ML-r2SCAN+rVV10 gives the AgHg₂AlS₄(110) surface (space group Pmn2₁) an ionization energy of 6.1 eV.

ML-RPBE gives the LaHf₂CuP₄(010) surface (space group Cmcm) an adsorption energy of OH by RPBE of -0.5 eV.

ML-r2SCAN predicts that Cu₅MoO₄ (space group P4/mmm) has a shear modulus of 22 GPa.

ML-r2SCAN on a learned potential's paths gives S migration by the interstitial mechanism in SbS (space group P-6m2) (path: the easiest) a migration barrier of 0.4 eV.